{"formula": "Na4HfSe4", "sg": "R-3m", "xc": "ML-r2SCAN+rVV10", "effective mass of holes [mₑ]": 1.24}
{"formula": "Sr4CeTh3P8", "sg": "R-3m", "xc": "ML-r2SCAN+rVV10", "effective mass of holes [mₑ]": 0.79}
{"formula": "Si9Pt9Br16", "sg": "C2", "xc": "ML-r2SCAN+rVV10", "effective mass of holes [mₑ]": 2.01}
{"formula": "C10H14B2Cl4MnN2O4", "sg": "P-1", "xc": "ML-r2SCAN+rVV10", "effective mass of holes [mₑ]": 23.2}
{"formula": "Na2BaMo2O8", "sg": "R-3m", "xc": "ML-r2SCAN meta-GGA", "effective mass of holes [mₑ]": 4.1}
{"formula": "HfP2O6", "sg": "Cm", "xc": "ML-r2SCAN+U", "effective mass of holes [mₑ]": 2.27}
{"formula": "BiRhBr6", "sg": "C2", "xc": "ML-r2SCAN+rVV10", "effective mass of holes [mₑ]": 2.45}
{"formula": "CaTi4Tl6Te3O21", "sg": "P21/m", "xc": "ML-r2SCAN+rVV10", "effective mass of holes [mₑ]": 1.94}